Surrogate-model predictions

compound & space group & case & functional & binding energy for all-neutral constituents [eV] \\
\hline
Si2N2O & Cmc21 & N vacancy with Sb occupying one Si site as its nearest neighbour & ML-predicted HSE06 & 4.69 \\